All values below are estimates from a machine-learned model of what the named method would give, not calculations or measurements. Some random noise has been added.

Note on the Hf-Ge pair (Hf_i–Ge_Ca) in cubic calcium fluoride: complex binding energy for neutral pair from neutral constituents (energy released on pairing) with surrogate HSE is 2.3 eV.
The surrogate r²SCAN functional places the bulk-to-interface segregation energy for interstitial Na at the buried interface of V3Sn (relaxed from COD 1540204)-covered silicon(110) (remark: an idealized interface) at -1.4 eV.
At the surrogate r2SCAN+rVV10 level, the relaxed work of separation (cost per unit area of detaching the film, with the impurity on the more favourable face) for silver(111)/C49-structured titanium disilicide (001) with 9.8e14 B atoms per square centimetre between film and substrate (remark: this method has passed no lab check, and failed one on pairs that react) is about 1.88 J/m².
The surrogate HSE prediction for the binding energy for neutral defects (isolated defects minus complex) of a pair made of a vanadium-on-Si substitution and Al in an interstitial position in zincblende SiGe (an ordered alloy) is about 1.49 eV.
In surrogate HSE, the binding energy for neutral pair from neutral constituents (> 0 is attractive) associated with the S-Al pair (S_i–Al_i) in CuAu-I ordered In0.5Ga0.5As (an ordered alloy) is about 0.77 eV.
Property: relaxed work of separation; system: tin(100) on zinc aluminate (001) with a sheet density of 8.5e14 Zr atoms per cm² trapped beneath the film (remark: not checked against measurements); surrogate r²SCAN value: 1.5 J/m².
For the relaxed work of separation (cost per unit area of detaching the film, with the impurity on the more favourable face) of an interface holding 7.9 atoms/nm² of C between cadmium(0001) and tetragonal zirconia-structured hafnium oxide (001) (remark: this method failed a lab check: a work of adhesion's change between two substrates), surrogate r2SCAN+rVV10 yields 0.55 J/m².
Result for Cd on La's site next to Sb on O's site in hexagonal La2O3 (P-3m1), surrogate HSE level, pair binding energy for neutral pair from neutral constituents (positive means attraction): 1.8 eV.
The interstitial detachment energy (cost of moving the added interstitial far from the cluster, all species neutral) obtained with surrogate HSE for interstitial Al trapped by the dopant-decorated vacancy Si4V in diamond-cubic germanium (Fd-3m) is 6.0 eV.
For the association energy (neutral pair from neutral constituents, positive if bound) of the Zr–Ru complex (Zr_i–Ru_Ti) in anatase (TiO2), surrogate HSE yields 3.9 eV.
System: a defect pair of a Bi atom occupying a Hf lattice site and Fe at an interstitial site in monoclinic HfO2 (No. 14); functional: surrogate HSE; pairing energy for neutral pair from neutral constituents (positive = bound): 1.69 eV.
In the surrogate r²SCAN description of HfSn on silicon(001) with In on the Si sublattice at the interface (remark: an idealized interface), the interfacial segregation energy (energy at the preferred interface site, taking the semiconductor interior as zero) is -1.1 eV.
Result for one F atom in an interstitial position at the boundary between silicon(110) and a film of calcium monosilicide (CrB type) (remark: an idealized interface), surrogate r²SCAN level, minimum segregation energy (interface minus semiconductor interior, at the most favourable site): -3.05 eV.
